Predictions of a model fitted to DFT for real and hypothetical materials

[ML-r²SCAN+rVV10] NaCl-type TbAs(100) grown on polar orthorhombic ZrO₂(110) (remark: this method failed a lab check): work of separation per unit area = 1.22 J/m^2
[ML-r²SCAN+rVV10] orthorhombic OsP₂(010) grown on cubic CaF₂(111) (remark: this method failed a lab check): work of separation per unit area = 0.37 J/m^2
[ML-r²SCAN+rVV10] orthorhombic Si₂N₂O(110) grown on β-TeO₃(101̄1) (remark: this method failed a lab check): work of separation per unit area = 2.74 J/m^2
[ML-r²SCAN+rVV10] tetragonal AgGaS₂(103) grown on rhombohedral Ge₄As₂Te₇(0001) (remark: this method failed a lab check): work of separation per unit area = 0.37 J/m^2